compound	method	ideal work of separation (unrelaxed) [J/m²]
arsenene monolayer supported on Os (0001)	ML-r2SCAN+rVV10	2.0